largely disordered Zr3Cr on amorphous HfO2
functional: ML-r²SCAN
remark: a learned potential made the glass
work of separation W_sep without relaxation: 3.93 J/m²

Zr3Al on amorphous HfO2
functional: ML-r²SCAN
remark: a learned potential made the glass
work of separation W_sep without relaxation: 3.33 J/m²

crystalline RhC on amorphous HfSiO4
functional: ML-r²SCAN
remark: a learned potential made the glass
work of separation W_sep without relaxation: 0.98 J/m²

GaTi gate on a-Al₂O₃, with 2 interfacial O atoms per nm²
functional: ML-r²SCAN
remark: a learned potential made the glass
work of separation W_sep without relaxation: 2.13 J/m²